Neural-network predictions for possibly hypothetical materials (not first-principles results).

The (112) surface plane of CuMg3O12Ta4 (space group P-4m2) was studied in ML-DFT (r2SCAN), where its surface energy equals 1.11 J/m2. The (2-1-13) surface plane of CrF3K3O3 (space group R3) was studied in ML-DFT (r2SCAN), where its surface energy equals 0.25 J/m2.